# Machine-learning estimates for possibly hypothetical materials

ML-GW (G₀W₀@r2SCAN) run on CaGd2O4 (Pnma) finished: predicted band gap = 5.62 eV
ML-r2SCAN meta-GGA run on amorphous Zr76Si24 oxide (remark: a learned potential made the glass) finished: total dielectric constant (electronic + ionic) = 17.6
ML-r2SCAN+rVV10 with HSE06 band edges run on film of TaN(10-11) (P-62m) on tetragonal SnO2(100) (remark: this method failed a lab check) finished: electron Schottky barrier = -0.49 eV
ML-HSE06 hybrid DFT run on CdMgO4Pb (P4_122), Pb_i (remark: further charges may be stable) finished: donor level (0/+1) above Ev = 2.16 eV
ML-r2SCAN+rVV10 run on Fm-3m Pb(100) on I-42d ZnCN2(110), fit 2 (remark: this method failed a lab check) finished: ideal work of separation = 0.41 J m⁻²
ML-r2SCAN meta-GGA run on BSb2Ti6(100) surface (P4_2/mnm) finished: work function Φ = 3.86 eV
an ML model of a dielectric-dependent hybrid + spin-orbit coupling run on β-Al1.25In0.5Ga0.25O3/β-Ga2O3 on β-Al1.25In0.25Ga0.5O3(001) (remark: this method failed a lab check) finished: conduction band offset of the second layer with respect to the first layer = -0.40 eV
ML-r2SCAN meta-GGA run on non-crystalline C5Co58Mo13Zr24 (remark: a learned potential made the glass) finished: mass density (ρ) = 8.27 g/cc
ML-r2SCAN meta-GGA run on non-crystalline Al4Co7Fe81P8 (remark: a learned potential made the glass; the modulus is about 15% above a fully relaxed glass's) finished: elastic modulus = 146 GPa
ML-r2SCAN+rVV10 run on Fm-3m BaO(100) on P63/mmc Mg(10-11), fit 3 (remark: this method failed a lab check) finished: ideal work of separation = 0.84 J m⁻²
ML-r2SCAN+rVV10 with HSE06 band edges run on Pb(111) on BaF2(110) (fluorite structure) finished: electron Schottky barrier = 3.76 eV
ML-r2SCAN meta-GGA run on Y4CuAl (C2/c) finished: ωp = 1.98 eV
ML-HSE06 with spin-orbit coupling where it matters, averaged at 300 K, over all directions run on Al2SiTe (I-42d) finished: average effective mass of holes with the HSE06 hybrid functional = 0.44 m_0
ML-RPBE run on MgO6Ti2Zn(110) surface (C2/c) finished: DFT-RPBE HCOO adsorption energy = 0.31 eV
ML-HSE06 hybrid DFT run on Ga2Se54Si12Te32 glass (remark: a learned potential made the glass) finished: predicted Eg (without band tails) = 1.75 eV
an ML model of a dielectric-dependent hybrid + spin-orbit coupling run on LaScO3–KSbO3 heterointerface grown on SrTiO3(001) (remark: this method failed a lab check) finished: conduction band offset of the second layer with respect to the first layer = -4.04 eV
ML-r2SCAN meta-GGA run on amorphous Sb86Y10Al4 oxynitride with 23% N (remark: a learned potential made the glass) finished: predicted E_gap (incl. tail states) = 2.19 eV
ML-r2SCAN+rVV10 run on Fe2MoSe20Ta5(10-1) surface (Pm) finished: specific surface energy = 0.21 J m⁻²
ML-r2SCAN meta-GGA run on S6TiZr(010) surface (P-1) finished: ionization potential = 5.78 eV
ML-r2SCAN+rVV10 with HSE06 band edges run on rhombohedral KYS2(0001) on top of rhombohedral MgTiO3(0001) finished: valence band offset of the film with respect to the substrate = 2.20 eV
ML-r2SCAN meta-GGA run on Ca2Pd(101) surface (Pnma) finished: work function Φ = 2.82 eV
ML-r2SCAN+rVV10 run on AsF7NO2V(201) surface (Cm) finished: ionization potential = 9.25 eV
ML-r2SCAN meta-GGA run on Al4Sn (P-1) finished: predicted band gap = 0.00 eV
ML-r2SCAN with HSE06 band edges run on AlCuSSe (I2_12_12_1), Al_Cu (remark: further charges may be stable) finished: acceptor level (−1/0) above Ev = 2.44 eV
an ML model of a dielectric-dependent hybrid + spin-orbit coupling run on β-Ga1.25Al0.75O3–β-AlGa0.5In0.5O3 heterointerface grown on β-Al0.5Ga1.5O3(−201) (remark: this method failed a lab check) finished: conduction band offset of the second layer with respect to the first layer = -0.37 eV
ML-r2SCAN+rVV10 run on NiSi2(110)–1L PtSe2 interface finished: unrelaxed W_sep = 0.50 J m⁻²
ML-r2SCAN meta-GGA run on Mg2NaS4Sb(201) surface (Cmmm) finished: ionization potential = 4.68 eV
ML-r2SCAN meta-GGA run on Ba3Co10O17 (R-3m) finished: predicted band gap = 0.00 eV
ML-r2SCAN+rVV10 run on Sb(01-12)–1L Bi2Se3 interface finished: unrelaxed W_sep = 0.34 J m⁻²
ML-r2SCAN+rVV10 run on Ir(100)–1L GeS interface finished: unrelaxed W_sep = 3.47 J m⁻²
ML-r2SCAN meta-GGA run on crystalline VC/a-ZrO2 gate stack, interfacial oxygen 4.5 nm⁻² (remark: a learned potential made the glass) finished: rigid work of separation = 3.74 J m⁻²
ML-DD-RSH-CAM run on N3VZn2 (Cmc2_1), H_i (remark: further charges may be stable) finished: donor level (0/+1) above Ev = 2.01 eV